Surrogate-model predictions

formula  method  remark  work of separation [J/m²]
Mo2N(101) [I4_1/amd] deposited on Er2O2Se(0001) [P-3m1]  ML-estimated r²SCAN+rVV10  this method failed a lab check: work of separation  2.3
KLaS2(10-11) [R-3m] deposited on LiI(111) [Fm-3m]  ML-estimated r²SCAN+rVV10  -  0.6
MgTe2O5(010) [Pbcn] deposited on BiPO4(0001) [P3_121]  ML-estimated r²SCAN+rVV10  -  1
Mo3Si(110) [Pm-3n] deposited on Ta2Se3(10-1) [P2_1/m]  ML-estimated r²SCAN+rVV10  -  2.1